Machine-learning estimates, not calculations

## rhombohedral Ba3P2O8 (0001)/cubic Na2Se (111) junction
estimated r²SCAN+rVV10 results
W_sep: 0.43 J m-2